Rough figures, taken from calculations and perturbed at random

Formula, Space group, System, Method, Remark, Result
α-quartz SiO2, -, first-neighbour pair formed by the Hf-on-Si substitution and a single F interstitial, approximate HSE06, Hf_Si–F_i(+1) can rearrange into a lower defect; Hf_Si–F_i can rearrange into a lower defect; the host may rearrange around Hf_Si–F_i(+1); F_i(+1) can rearrange into a lower defect; F_i can rearrange into a lower defect, binding energy (positive if they attract) (Hf_Si(0) + F_i(+1) → Hf_Si–F_i(+1)) 0.68 eV
α-Al2O3, -, Mg occupying one Al site and the Y-on-Al substitution on neighbouring sites, approximate HSE06, -, "energy lowering upon pairing, Mg_Al(+1) + Y_Al(+1) → Mg_Al–Y_Al(+2) 0.47 eV"
4H-SiC, -, complex of As substituting for Si and O on the C site, approximate HSE06, -, binding energy (positive if they attract) (Fermi level at the conduction band's bottom) 2.03 eV
wurtzite GaN, -, F at a N site next to Sn in place of one Ga atom, approximate HSE06, -, energy gain upon F_N(+2) + Sn_Ga(+1) → F_N–Sn_Ga(+3) -1.32 eV
monoclinic ZrO2, P21/c, Al_Zr-H_i complex, approximate HSE06, -, defect-pair binding energy for Al_Zr(-1) + H_i(+1) → Al_Zr–H_i(0) 0.32 eV
monoclinic HfO2, -, single N atom replacing O and Nb at a site normally held by Hf side by side, approximate HSE06, -, binding energy of the complex formed via N_O(-1) + Nb_Hf(0) → N_O–Nb_Hf(-1) 0.25 eV